Values estimated by a neural network for known or invented materials (not calculations):

single-layer MoSi2N4 in contact with TiN(100) was studied in ML-r2SCAN+rVV10 with HSE06 band edges (remark: this method failed a lab check), where its ΦBn equals -0.1 eV. Within ML-r2SCAN+rVV10 with HSE06 band edges, monolayer HfSe2 on TaC(100) (remark: this method failed a lab check) is found to have a ΦBn of 0.2 eV. Within ML-r2SCAN+rVV10 with HSE06 band edges, monolayer Bi2Te3 on NiAl(110) (remark: this method failed a lab check) is found to have a ΦBn of -0.7 eV. single-layer GaSe in contact with As(01-12) was studied in ML-r2SCAN+rVV10 with HSE06 band edges (remark: this method failed a lab check), where its ΦBn equals 1.1 eV. single-layer GaS in contact with TaSe2 was studied in ML-r2SCAN+rVV10 with HSE06 band edges (remark: this method failed a lab check), where its ΦBn equals 1.9 eV. Within ML-r2SCAN+rVV10 with HSE06 band edges, single-layer InSe in contact with NiSi2(111) (remark: this method failed a lab check) is found to have a ΦBn of 0.5 eV. monolayer PtTe2 on Td-MoTe2 was studied in ML-r2SCAN+rVV10 with HSE06 band edges (remark: this method failed a lab check), where its ΦBn equals 0.8 eV. single-layer α-In2Se3 (tetrahedral In down) in contact with ZrC(100) was studied in ML-r2SCAN+rVV10 with HSE06 band edges (remark: this method failed a lab check), where its ΦBn equals 0.2 eV.